Learned estimates of DFT results for possibly hypothetical materials (not calculations).

Within ML-HSE06 + SOC, Si0.90625Sn0.09375/Si0.875Sn0.125 on Ge(001) (remark: this method failed a lab check) is found to have a conduction band offset of Si0.875Sn0.125 with respect to Si0.90625Sn0.09375 of 0.07 eV. the gallium phosphide/HgxZn1−xSe (x = 0.625) heterojunction, coherently strained to (001)-oriented GaAs was studied in ML-HSE06 + SOC (remark: this method failed a lab check), where its conduction band offset of Hg0.625Zn0.375Se with respect to GaP equals -1.06 eV. Within ML-HSE06 + SOC, In0.1875Ga0.8125As/GaP0.5625Sb0.4375 on In0.5Ga0.5P(001) (remark: this method failed a lab check) is found to have a conduction band offset of GaP0.5625Sb0.4375 with respect to In0.1875Ga0.8125As of 0.57 eV. Within ML-HSE06 + SOC, In0.125Ga0.875As0.125Sb0.875/In0.0625Al0.9375Sb on In0.375Al0.625Sb(001) (remark: this method failed a lab check) is found to have a conduction band offset of In0.0625Al0.9375Sb with respect to In0.125Ga0.875As0.125Sb0.875 of 0.87 eV. Cd0.9375Mg0.0625S/GaSb on In0.55Ga0.45As(001) was studied in ML-HSE06 + SOC (remark: this method failed a lab check), where its conduction band offset of GaSb with respect to Cd0.9375Mg0.0625S equals 0.71 eV. Within ML-HSE06 + SOC, the gallium arsenide/gallium phosphide heterojunction, coherently strained to (110)-oriented GaP (remark: this method failed a lab check) is found to have a conduction band offset of GaP with respect to GaAs of 0.27 eV. the InxGa1−xSb (x = 0.4375)/In0.625Al0.375As0.5625P0.4375 heterojunction, coherently strained to (001)-oriented In0.9375Al0.0625P was studied in ML-HSE06 + SOC (remark: this method failed a lab check), where its conduction band offset of In0.625Al0.375As0.5625P0.4375 with respect to In0.4375Ga0.5625Sb equals -0.04 eV. the InxGa1−xSb (x = 0.25)/InAs1−xSbx (x = 0.0625) heterojunction, coherently strained to (001)-oriented InAs was studied in ML-HSE06 + SOC (remark: this method failed a lab check), where its conduction band offset of InAs0.9375Sb0.0625 with respect to In0.25Ga0.75Sb equals -0.81 eV. Within ML-HSE06 + SOC, the Si1−xGex (x = 0.25)/Si1−xGex (x = 0.90625) heterojunction, coherently strained to (110)-oriented Si (remark: this method failed a lab check) is found to have a conduction band offset of Si0.09375Ge0.90625 with respect to Si0.75Ge0.25 of 0.09 eV. Within ML-HSE06 + SOC, In0.0625Ga0.9375As0.1875P0.8125/GaAs0.9375P0.0625 on GaAs(001) (remark: this method failed a lab check) is found to have a conduction band offset of GaAs0.9375P0.0625 with respect to In0.0625Ga0.9375As0.1875P0.8125 of -0.13 eV. Within ML-HSE06 + SOC, the In0.5Al0.5As0.125P0.875/In0.4375Al0.375Ga0.1875P heterojunction, coherently strained to (110)-oriented GaAs (remark: this method failed a lab check) is found to have a conduction band offset of In0.4375Al0.375Ga0.1875P with respect to In0.5Al0.5As0.125P0.875 of 0.08 eV. the Si1−xGex (x = 0.71875)/Si1−xGex (x = 0.84375) heterojunction, coherently strained to (001)-oriented AlAs0.5625Sb0.4375 was studied in ML-HSE06 + SOC (remark: this method failed a lab check), where its conduction band offset of Si0.15625Ge0.84375 with respect to Si0.28125Ge0.71875 equals 0.08 eV.